In3Fe3Cu6Sn7Ge3 (No. 51) / ML-r²SCAN / absorption cross section per unit volume of a small sphere in water from 400 to 700 nm: 11.0 μm²/μm³
SiBe13 (Fm-3c) / ML-r²SCAN / absorption cross section per unit volume of a small sphere in water from 400 to 700 nm: 12.8 μm²/μm³
Y2MnZn (No. 123) / ML-r²SCAN / absorption cross section per unit volume of a small sphere in water from 400 to 700 nm: 21.4 μm²/μm³
KBa4Y2In2Bi3As3 (No. 129) / ML-r2SCAN+rVV10 / absorption cross section per unit volume of a small sphere in water from 400 to 700 nm: 12.2 μm²/μm³